Values estimated by a neural network for real and hypothetical materials

When cubic Tl3InBeS [#199] is calculated with ML-HSE06+D3, the formation energy is -0.19 eV/atom.